Machine-learning estimates, not calculations

| crystal | method | remark | work of separation [J/m²] |
|---|---|---|---|
| hexagonal Li3P (0001)/hexagonal SrCuAs (0001) interface | ML-r²SCAN+rVV10 | - | 1.22 |
| fcc Au (111)/cubic InAs (100) interface | ML-r²SCAN+rVV10 | this method failed a lab check: work of separation | 1.25 |